Estimates from a network trained on simulations for known or invented materials

Ca1 O5 Sc2 Sr1 [P2_1/m] by ML-r2SCAN -> bulk modulus 132 GPa
As1 Ca2 I1 [C2/c] by ML-r2SCAN+rVV10 -> bulk modulus 35.3 GPa
Ni1 Zn4 Zr5 [P4/mmm] by ML-r2SCAN -> bulk modulus 119 GPa
Li2Mg12ScAlS16 [Pmmm] by ML-r2SCAN+rVV10 -> bulk modulus 80 GPa
AuAlPo2 [I-42d] by ML-r2SCAN+rVV10 -> bulk modulus 47.9 GPa
In1 N3 W1 [I2_12_12_1] by ML-r2SCAN -> bulk modulus 77 GPa
Cr1 In3 O6 [R-3] by ML-r2SCAN -> bulk modulus 182 GPa
Ca3 Lu1 Sb3 [Cc] by ML-r2SCAN+rVV10 -> bulk modulus 45.6 GPa
Al12 Zr1 [Im-3] by ML-r2SCAN -> bulk modulus 91 GPa
Fe1 Pt6 Sn6 Y9 [I2_12_12_1] by ML-r2SCAN+rVV10 -> bulk modulus 99 GPa
Ni1 Rb2 Te2 [C2/m] by ML-r2SCAN+rVV10 -> bulk modulus 23.0 GPa
Li6 Mo1 O6 [R-3m] by ML-r2SCAN -> bulk modulus 91 GPa
F1 K1 O5 Ta2 [Pna2_1] by ML-r2SCAN -> bulk modulus 126 GPa
Al3 Hf1 U2 [P6_3/mmc] by ML-r2SCAN -> bulk modulus 91 GPa
Y3MgTa3Nb2 [P-6m2] by ML-r2SCAN -> bulk modulus 85 GPa
B3 Cr1 O9 Sr3 [R-3] by ML-r2SCAN+U -> bulk modulus 104 GPa
Ag2 Cu1 S12 [F-43m] by ML-r2SCAN -> bulk modulus 30.3 GPa
Be2 Cu2 Pt2 Sn1 [P6_3/mmc] by ML-r2SCAN -> bulk modulus 160 GPa
SiTe3 [I4/mmm] by ML-r2SCAN+rVV10 -> bulk modulus 55 GPa
Al1 As4 Cs1 Si3 [P2] by ML-r2SCAN -> bulk modulus 27.2 GPa
Bi6 Cd2 K1 Sb8 Y15 [C2/m] by ML-r2SCAN+rVV10 -> bulk modulus 55 GPa
Y4PrPSe2 [P2/m] by ML-r2SCAN -> bulk modulus 68 GPa
As2 Co1 Mn1 O6 [C2/c] by ML-r2SCAN+U+rVV10 -> bulk modulus 75 GPa
Al1 In1 Pd4 Y2 [P-3m1] by ML-r2SCAN -> bulk modulus 109 GPa
Ge6H9NO5S [P21] by ML-r2SCAN+rVV10 -> bulk modulus 15.6 GPa
Co7 Rh21 Zn4 [Fm-3m] by ML-r2SCAN -> bulk modulus 224 GPa
Zn4In6HgTe14 [P1] by ML-r2SCAN+rVV10 -> bulk modulus 32.6 GPa
Al1 Au16 Be14 Ir10 Zn4 [I4/m] by ML-r2SCAN -> bulk modulus 189 GPa
Al1 Li1 O6 Te1 Zn1 [Pna2_1] by ML-r2SCAN -> bulk modulus 132 GPa
C16 Nb8 Pt1 Ta7 [P-1] by ML-r2SCAN -> bulk modulus 311 GPa
AlFe6Ge6 [P6/mmm] by ML-r2SCAN -> bulk modulus 136 GPa
nickel hexafluorosilicate [R-3] by ML-r2SCAN -> bulk modulus 45.2 GPa